# Approximate values from a learned model for real and hypothetical materials

Calculations on Cd$_{2}$GeAs$_{4}$ (100) covered by CaZn$_{2}$As$_{2}$ (10-11) with ML-r2SCAN+rVV10 with HSE06 band edges yield a conduction offset (film less substrate) of 0.73 eV.

With ML-r2SCAN+rVV10 with HSE06 band edges, we obtain for ZrSiO$_{4}$ (100) covered by GdTaO$_{4}$ (010) (remark: 4f levels left out) a conduction offset (film less substrate) of -0.75 eV.

Calculations on PbClF (001) covered by ZrCl$_{2}$ (0001) with ML-r2SCAN+rVV10 with HSE06 band edges yield a conduction offset (film less substrate) of 0.88 eV.

Calculations on KSmS$_{2}$ (10-14) covered by Ba$_{2}$ZnSb$_{2}$ (110) with ML-r2SCAN+rVV10 with HSE06 band edges (remark: 4f levels left out) yield a conduction offset (film less substrate) of 0.03 eV.